- CuCd3O4 (C2/c): ML-r2SCAN+U estimated band gap 0.37 eV
- (210) cubic Li4Sn3O8 surface (P4_132): ML-r²SCAN surface energy 1.19 J/m²
- orthorhombic GeSiB5 (Pbam): ML-r2SCAN+rVV10 estimated band gap 1.65 eV
- film of AlCa on ZrO2: ML-r²SCAN (remark: a learned potential made the glass) unrelaxed work of separation 2.67 J/m²
- monoclinic LaSiNb3O11 (C2): ML-r²SCAN estimated band gap 3.26 eV
- tetragonal Zr2TaAl (P4/mmm): ML-r²SCAN shear modulus 48.8 GPa
- AlGaN (Al content 93.75%)/ZnO heterojunction, strained to GaN (10−10): ML-HSE06 + SOC (remark: this method failed a lab check) electron barrier from the first layer into the second -1.39 eV
- amorphous Te-Hf-S-Sr (24 at.% Hf, 11 at.% S and 7 at.% Sr, balance Te): ML-r2SCAN+rVV10 (remark: a learned potential made the glass) Young's modulus 30.4 GPa